{"compound": "Mn2SiO5", "space_group": "Cmcm", "method": "ML-r2SCAN+U", "remark": "without LO-TO splitting", "highest Γ-point phonon frequency [1/cm]": 944}
{"compound": "NiAlF6", "space_group": "P-1", "method": "ML-r2SCAN+U", "remark": "without LO-TO splitting", "highest Γ-point phonon frequency [1/cm]": 677}
{"compound": "Lu3InSe6", "space_group": "R3m", "method": "ML-r2SCAN+rVV10", "remark": "without LO-TO splitting", "highest Γ-point phonon frequency [1/cm]": 226}
{"compound": "SrRhIrP2", "space_group": "P3_221", "method": "ML-r2SCAN meta-GGA", "remark": "without LO-TO splitting", "highest Γ-point phonon frequency [1/cm]": 454}
{"compound": "CaNi5Sb3", "space_group": "Cmcm", "method": "ML-r2SCAN meta-GGA", "remark": "without LO-TO splitting", "highest Γ-point phonon frequency [1/cm]": 273}
{"compound": "Cs2Ta3ReO12", "space_group": "P4_332", "method": "ML-r2SCAN+U", "remark": "without LO-TO splitting", "highest Γ-point phonon frequency [1/cm]": 991}
{"compound": "SrSnS2O", "space_group": "P4_2/nmc", "method": "ML-r2SCAN+rVV10", "remark": "without LO-TO splitting", "highest Γ-point phonon frequency [1/cm]": 648}
{"compound": "Sr6La3Ta3NbP4O30", "space_group": "P-1", "method": "ML-HSE06 hybrid DFT", "remark": "without LO-TO splitting", "highest Γ-point phonon frequency [1/cm]": 1065}